At the ML-HSE06 level, Si7Mg4N2F2 (P-1) shows a predicted bandgap energy of 0.6 eV. At the ML-HSE06 level, CuMg₂AlSe₄(001) (No. 121) (from the bulk band edges) shows a valence band maximum below the vacuum level of 7.2 eV.